Estimated by a model fitted to DFT

Calculations on tantalum nitride (10-10) [P-62m] on top of orthorhombic IrGe(001) with ML-estimated r²SCAN+rVV10 yield an ideal work of separation of 3.35 J/m².
Calculations on orthorhombic InGaN<sub>2</sub>(010) [wurtzite (10-10)] on top of hexagonal potassium phosphide (10-10) with ML-estimated r²SCAN+rVV10 yield an ideal work of separation of 1.1 J/m².
With ML-estimated r²SCAN+rVV10, we obtain for hexagonal magnesium telluride (10-10) on top of rhombohedral magnesium carbonate (10-14) an ideal work of separation of 0.59 J/m².
With ML-estimated r²SCAN+rVV10, we obtain for orthorhombic chromium monoboride (010) on top of cubic Pd<sub>13</sub>Te<sub>3</sub>(100) an ideal work of separation of 3.86 J/m².
With ML-estimated r²SCAN+rVV10, we obtain for tetragonal niobium tetratelluride (111) on top of hexagonal NbAu<sub>2</sub>(10-10) an ideal work of separation of 2.83 J/m².
Calculations on tetragonal CoPt(001) on top of cubic strontium titanate (100) with ML-estimated r²SCAN+rVV10 (remark: this method failed a lab check: work of separation) yield an ideal work of separation of 2.97 J/m².
Calculations on Pm-3m LuMg(100) on Pm-3m BaNbO3(100) with ML-estimated r²SCAN+rVV10 yield an ideal work of separation of 2.51 J/m².
Calculations on trigonal nickel ditelluride (0001) on top of hexagonal molybdenum mononitride (11-20) with ML-estimated r²SCAN+rVV10 yield an ideal work of separation of 1.51 J/m².